Cu₈Pt in P422 by ML-r²SCAN => room-temperature resistivity 3.3 μΩ cm
crystalline MoScOs₂ in contact with a-Al₂O₃, with 4.5 interfacial O atoms per nm² by ML-r²SCAN (remark: a learned potential made the glass; this method failed a lab check) => metal gate effective work function 4.3 eV